Estimated by a model fitted to DFT

Compound	Space group	Case	Method	Binding energy (positive if they attract) (Y_Hf(-1) + Na_i(+1) → Y_Hf–Na_i(0)) [eV]
polar orthorhombic hafnium oxide	Pca21, orthorhombic	complex formed by interstitial sodium and an yttrium substitutional on hafnium (Na_{i}–Y_{Hf})	ML-predicted HSE	0.26